Estimates, from a fitted model

# ML-estimated heat of formation [eV/at.]; ML-estimated bulk modulus B [GPa]; ML-estimated highest phonon frequency [cm⁻¹]; ML-estimated Debye temperature [kelvins]
B1.6888Si2.5332C, -0.07, 170, 969, 890
ordered Al0.75In0.25, 0.02, 66, 277, 280
CeIr, -0.82, 110, 154, 160
Cr0.96Fe0.04 (No. 229), 0.07, 160, 325, 610
TlH (No. 186), 0.25, 17, 1089, 100
BaFe2S4 (No. 227), -1.11, 34, 414, 230
V6Ti7Al16, -0.35, 120, 382, 560
Ti2MnO6, -2.79, 190, 776, 690